compound  space group  case  method  remark  result
ZrPt4In  Cmcm  -  ML-DFT-r2SCAN  -  estimated band gap 0.00 eV
RuPd8Te15  R3  -  ML-r²SCAN+rVV10  -  incompressibility 81 GPa
Hg2In2Be2Te4Se3  Pmn21  T = 300 K  ML-r²SCAN+rVV10  -  isotope-pure lattice thermal conductivity (LTC) 1.10 W/m-K
melt-quenched amorphous Zr0.79La0.13Bi0.05Te0.03O1.91  -  -  ML-r²SCAN+rVV10  a learned potential made the glass  material density 5.79 g/cm3
Ga0.8125Al0.1875N/Ga0.9375In0.0625N (substrate: Al0.1875Ga0.8125N(0001))  -  -  ML-HSE06 with spin–orbit coupling  this method failed a lab check  conduction band discontinuity ΔEc (positive if higher in In0.0625Ga0.9375N) -0.40 eV
melt-quenched amorphous Nb0.64Ti0.19Ta0.17O2.405  -  -  ML-r²SCAN with HSE06's shift  a learned potential made the glass; this method failed a lab check  estimated Tauc-plot optical bandgap 4.16 eV
amorphous Si15Ga53Te32  -  -  ML-DFT-HSE06  a learned potential made the glass  estimated band gap excluding tail states 1.66 eV
KNbOBr2Cl2  C2  -  ML-r²SCAN+rVV10  -  mh* 2.59 m_e
Ca3Cd3Pb2S8  P63/mmc  -  ML-r²SCAN+rVV10  without LO-TO splitting  ω_max(Γ) 319 cm⁻¹
BaBi2O4  Fd-3m  (100) surface, from the bulk band edges  ML-DFT-r2SCAN  -  ionization potential (IP) 4.48 eV
PbHf0.75Sn0.25O3/PbHfO3 on KTaO3(001)  -  -  an ML model of a dielectric-dependent hybrid with spin–orbit coupling  this method failed a lab check  conduction band discontinuity ΔEc (positive if higher in PbHfO3) 0.02 eV
Ba4Hf3O12  P21  -  ML-r²SCAN+rVV10  -  incompressibility 111 GPa
monolayer BiOI on Pd(100)  -  -  ML-r²SCAN+rVV10 with HSE06 band edges  this method failed a lab check  n-type barrier height -0.24 eV
Nb2ScO2N3  Cmcm  -  ML-DFT-r2SCAN  -  G 87 GPa
Mo8SnZr3O32  C2  -  ML-DFT-HSE06  -  estimated band gap 4.24 eV
(001)-oriented IrRh2LaB surface  P4/mmm  -  ML-DFT-r2SCAN  -  E_vac − EF 3.40 eV
C5H10N2O  Cc  -  ML-r²SCAN+rVV10  -  electron band mass 3.9 m_e
(301)-oriented In4AsP3 surface  I-42m  from the bulk band edges  ML-r²SCAN+rVV10  -  ionization potential (IP) 5.29 eV
Ga3Tl2Al3As8  P-4  -  ML-r²SCAN+rVV10  -  mh* 0.42 m_e
a-SiO2/a-HfO2 heterostructure with a ternary oxide interlayer of 75 cation% U and 25 cation% Sc  -  -  ML-DFT-r2SCAN  a learned potential made the glass; this method failed a lab check; the HfO2 is largely crystalline  threshold-voltage change (ΔVTH) -0.176 V
(10-11)-oriented Al4Ca3Si6 surface  P-3m1  -  ML-DFT-r2SCAN  -  surface energy σ 0.80 J/m²
(011)-oriented YTe5 surface  Cmcm  -  ML-r²SCAN+rVV10  -  E_vac − EF 5.16 eV
melt-quenched amorphous Ge0.48Te0.36Se0.16  -  -  ML-r²SCAN+D3  a learned potential made the glass  energy of formation (E_form) 0.00 eV per atom
melt-quenched amorphous silicon boron aluminum oxynitride (B/(Si+B+Al) = 0.32, Al/(Si+B+Al) = 0.09, N/(N+O) = 0.5)  -  -  ML-r²SCAN with HSE06's shift  a learned potential made the glass; this method failed a lab check  estimated Tauc-plot optical bandgap 5.07 eV
Ag2O(SO4)  C2/m  interstitial H  an ML model of the study of a defect (r²SCAN, against HSE06's band edges, with one trapped carrier's self-interaction removed)  further charges may be stable  defect formation energy for a midgap Fermi level, minimized over the allowed atomic chemical potentials 0.27 eV
Pd5MnSc6  Immm  Mn(i) migration, path: the easiest  ML-r²SCAN on a learned potential's paths  -  Em 0.48 eV
In2TiSi3Sb2O16  I41/amd  -  ML-r²SCAN+U  -  G 97 GPa
B6H6Li2O4  Pc  -  ML-r²SCAN+rVV10  -  incompressibility 22.9 GPa
(01-1-1)-oriented Bi2O6Se surface  R-3  -  ML-RPBE  -  N adsorption energy (RPBE) 2.75 eV
Fm-3m ZrO2(110) on top of Fm-3m CaO(100)  -  -  ML-r²SCAN+rVV10  this method failed a lab check  separation work 1.29 J/m²
crystalline Ti3Al on amorphous HfO2  -  -  ML-DFT-r2SCAN  a learned potential made the glass; this method failed a lab check  metal gate effective work function 3.66 eV
melt-quenched amorphous Hf0.67Si0.18Al0.15O1.925  -  -  ML-r²SCAN+rVV10  a learned potential made the glass  material density 7.39 g/cm3